Rough figures, taken from calculations and perturbed at random.

With the approximate DFT-HSE06 functional, the E_bind for Cl_S^+ + Re_W^0 -> (Cl_S–Re_W)^+ (energy cost of separating the pair) for the (Re_W–Cl_S) defect complex in 2H-WS2 (remark: the donor level of Re_W is probably too deep) works out to about 0.57 eV.
Here the E_bind for E_F = E_v + E_g/2 (energy cost of separating the pair) for the (H_i–Na_Mg) defect complex in cubic MgO (Fm-3m, no. 225) is given by approximate DFT-HSE06 as 0.74 eV.
For reference, the approximate DFT-HSE06 E_bind for C_N^- + H_i^+ -> (C_N–H_i)^0 (energy cost of separating the pair) for the (H_i–C_N) defect complex in hexagonal GaN is about 1.25 eV.
The entry for the (O_N–O_N) defect complex in wurtzite GaN (P6_3mc, no. 186) records the approximate DFT-HSE06 E_bind for p-type limit, E_F = E_v (energy cost of separating the pair) as about -0.7 eV.
Property: E_bind for Sb_Si^+ + F_i^- -> (Sb_Si–F_i)^0 (energy cost of separating the pair); system: Sb on Si's site next to interstitial F in diamond cubic Si (Fd-3m); approximate DFT-r2SCAN value: about 0.6 eV.
When the (C_Ga–C_Ga) defect complex in wurtzite GaN is treated with approximate DFT-r2SCAN, the E_bind for C_Ga^+ + C_Ga^2+ -> (C_Ga–C_Ga)^3+ (energy cost of separating the pair) is 0.9 eV.
Our approximate DFT-HSE06 estimate of the E_bind for E_F = E_v + E_g/2 (energy cost of separating the pair) for the (S_C–Ge_C) defect complex in cubic diamond (C) is -0.3 eV.
Based on approximate DFT-HSE06, the E_bind for n-type limit, E_F = E_c (energy cost of separating the pair) for the (Zr_In–Mg_In) defect complex in bixbyite In2O3 is estimated at 0.56 eV.
The entry for the (Li_i–Va_Hf) defect complex in baddeleyite-type HfO2 (remark: the host may rearrange around v_Hf–Li_i(+1); the host may rearrange around v_Hf(0)) records the approximate PBE0 E_bind for Va_Hf^0 + Li_i^+ -> (Va_Hf–Li_i)^+ (energy cost of separating the pair) as about 2.30 eV.
Within the approximate DFT-HSE06 approximation, the E_bind for E_F = E_v + E_g/2 (energy cost of separating the pair) for the (Va_As–O_As) defect complex in zinc-blende AlAs (F-43m, no. 216) (remark: the host may rearrange around O_As–v_As(0); O_As–v_As can rearrange into a lower defect) takes the value about 0.71 eV.
System: the (N_O–N_O) defect complex in rock-salt MgO; functional: approximate DFT-r2SCAN; E_bind for N_O^- + N_O^- -> (N_O–N_O)^2- (energy cost of separating the pair): about 0.04 eV.
We report the approximate DFT-HSE06 E_bind for n-type limit, E_F = E_c (energy cost of separating the pair) for the (Va_O–Zr_In) defect complex in bixbyite In2O3 as about -0.5 eV.
Q: What is the approximate DFT-r2SCAN E_bind for Ge_Al^- + H_i^- -> (Ge_Al–H_i)^2- (energy cost of separating the pair) for the (H_i–Ge_Al) defect complex in wurtzite AlN (P6_3mc, no. 186)? A: about -0.1 eV.
Evaluating the E_bind for F_O^- + La_Zr^- -> (F_O–La_Zr)^2- (energy cost of separating the pair) for the (La_Zr–F_O) defect complex in monoclinic HfZrO4 (Pc, no. 7, ordered alloy structure) (remark: F_O–La_Zr(-2) has rearranged away from the named sites; the host may rearrange around F_O–La_Zr(-2)) with approximate DFT-HSE06 gives 0.81 eV.
